A fitted model's guesses for materials that may not exist (not calculations):

Calculations on KSc$_3$S$_4$ (space group R-3m, No. 166) with ML-r2SCAN yield a vib. free energy (200 K) of 23 meV/atom.